Estimated by a model fitted to DFT

We ran ML-estimated r2SCAN+rVV10 on L12 VIr3 (100)/tetragonal ZrO2 (100) (remark: this method failed a lab check: work of separation) and found that its work of separation is 2.4 J/m².
When hexagonal Y5Ge3 (0001)/hexagonal TaB2 (10-11) is calculated with ML-estimated r2SCAN+rVV10, the work of separation is 2.47 J/m².
When cubic CoGa (110)/cubic TiC (100) is calculated with ML-estimated r2SCAN+rVV10, the work of separation is 2.31 J/m².
We ran ML-estimated r2SCAN+rVV10 on R32 Ni3S2(21-31) on Pm-3m YbHg(111) and found that its work of separation is 2.17 J/m².